{"formula": "orthorhombic Ca₃Au₃Ga₂", "sg": "#63", "xc": "ML-DFT-r2SCAN", "highest plasma frequency [eV]": 3.98}
{"formula": "tetragonal La₅AgAl₂", "sg": "#140", "xc": "ML-DFT-r2SCAN", "elastic constant (C66) [GPa]": 13.3}
{"formula": "Ba2Ca8PIrSe14", "sg": "P-3m1", "xc": "ML-DFT-r2SCAN", "r2SCAN gap without the coupling [eV]": 0.80}
{"formula": "Sn(100)/C(001) (diamond structure)", "xc": "ML-r2SCAN+rVV10", "remark": "this method failed a lab check", "contact angle [degrees]": 0}
{"formula": "monoclinic CrGeO₅", "sg": "#7", "xc": "ML-r2SCAN+rVV10", "cohesive energy [eV/atom]": 4.83}
{"formula": "hexagonal K₂Sr₅Sn₃As₈", "sg": "#173", "case": "T = 300 K", "xc": "ML-r2SCAN+rVV10", "lattice thermal conductivity (c) [W/(m K)]": 0.96}
{"formula": "monoclinic BaIn₂HfO₆", "sg": "#5", "xc": "ML-DFT-r2SCAN", "volume [Å³ per atom]": 15.2}
{"formula": "Mg3Ag3Pd2", "sg": "Immm", "xc": "ML-DFT-r2SCAN", "reflectance (650 nm) [%]": 85.7}
{"formula": "trigonal LaHfNi₂Si₂", "sg": "#164", "xc": "ML-DFT-r2SCAN", "formation energy with spin-orbit coupling [eV/atom]": -0.83}
{"formula": "tetragonal Bi₁₅YV₁₆O₆₄", "sg": "#119", "xc": "ML-DFT-r2SCAN", "cohesive energy [eV/atom]": 5.26}
{"formula": "orthorhombic Na₄Yb(BO₃)₂", "sg": "#58", "xc": "ML-DFT-r2SCAN", "colour CIELAB (L*)": 35.9}
{"formula": "tetragonal Ca₄LaIr", "sg": "#87", "xc": "ML-DFT-r2SCAN", "cohesive energy [eV/atom]": 3.49}
{"formula": "trigonal Ba₁₂Sr₁₂Ti₇SiO₄₀", "sg": "#157", "xc": "ML-r2SCAN and HSE06", "electronic polarisability [Å³ per formula unit]": 82}
{"formula": "orthorhombic SrZn₄InGaAu₄", "sg": "#47", "xc": "ML-DFT-r2SCAN", "permittivity at 633 nm (ε1)": -16.3}
{"formula": "orthorhombic Bi₂OSe₂", "sg": "#40", "xc": "ML-DFT-r2SCAN", "electronic polarisability [Å³ per formula unit]": 23.5}
{"formula": "RbNdSe₂(10-11) [R-3m]/Ba₃P₄(100) [Fdd2], fit 3", "xc": "ML-r2SCAN+rVV10", "interface dipole [eV]": -0.83}